Estimates from a network trained on simulations for known or invented materials (not simulated directly):

Crystal & Space group & Theory & Elastic modulus c$_{13}$ [GPa] \\
\hline
Zr$_2$MoCu$_3$ & P6$_3$/mmc & ML-r²SCAN & 107 \\
Lu$_5$In$_2$C$_7$ & Cmmm & ML-r²SCAN & 54 \\
PbSn$_3$Se$_4$ & Cmmm & ML-r²SCAN+rVV10 & 41 \\
SrPdSi12 & P4/mmm & ML-r²SCAN & 56 \\